{"compound": "amorphous 46Bi2O3-43Nb2O5-11La2O3 (mol%)", "method": "ML-r²SCAN+rVV10", "remark": "a learned potential made the glass", "Young's modulus [GPa]": 59}
{"compound": "amorphous B47Ba31Ca22 oxide", "method": "ML-r²SCAN+rVV10", "remark": "a learned potential made the glass", "Young's modulus [GPa]": 48.8}
{"compound": "amorphous Fe57Co35Y8", "method": "ML-r2SCAN meta-GGA", "remark": "a learned potential made the glass; the modulus is about 15% above a fully relaxed glass's", "Young's modulus [GPa]": 128}
{"compound": "amorphous Al0.51Y0.49O1.072N0.285", "method": "ML-r²SCAN+rVV10", "remark": "a learned potential made the glass", "Young's modulus [GPa]": 126}
{"compound": "amorphous C40H60 at 1.506 g/cm³", "method": "ML-r²SCAN+rVV10", "remark": "a learned potential made the glass", "Young's modulus [GPa]": 46.0}
{"compound": "amorphous Sb43Ba51P6", "method": "ML-r²SCAN+rVV10", "remark": "a learned potential made the glass", "Young's modulus [GPa]": 29.0}
{"compound": "amorphous Ge25Si44Se31", "method": "ML-r²SCAN+rVV10", "remark": "a learned potential made the glass", "Young's modulus [GPa]": 60}
{"compound": "amorphous Fe51Ni32P17", "method": "ML-r2SCAN meta-GGA", "remark": "a learned potential made the glass; the modulus is about 15% above a fully relaxed glass's", "Young's modulus [GPa]": 136}